ML estimates.

crystal  symmetry  case  functional  remark  result
RuAl(110) on AlPO4(10−12) (berlinite structure)  -  -  ML-r2SCAN+rVV10 with HSE06 band edges  -  electron barrier 2.9 eV
monoclinic NiMn3Ag4O6  C2/m  -  ML-r2SCAN meta-GGA  -  estimated band gap 0.0 eV
tetragonal VBiO4  I41/amd  (116) surface plane, from the bulk band edges  ML-HSE06 hybrid DFT  -  ionization potential 8.1 eV
melt-quenched amorphous Si17Se57Te26  -  -  ML-r2SCAN+D3  a learned potential made the glass  formation energy -0.2 eV/atom